Machine-learning estimates, not calculations

According to estimated r²SCAN+rVV10, Ni(111)/Ti-terminated TiB2(0001) (remark: this method has passed no lab check, and failed one on pairs that react) has a work of separation of 5.6 J/m².
At the estimated r²SCAN+rVV10 level, WC(10-11) (P-6m2) with a NiTe2(0001) (P-3m1) overlayer shows a work of separation of 2.03 J/m².
According to estimated r²SCAN+rVV10, CuSe2(010) (Pnnm) with an YB6(111) (Pm-3m) overlayer has a work of separation of 0.96 J/m².
At the estimated r²SCAN+rVV10 level, Ag3PO4(110) (P-43n) with a CoAl(110) (Pm-3m) overlayer (remark: this method failed a lab check: work of separation) shows a work of separation of 2.14 J/m².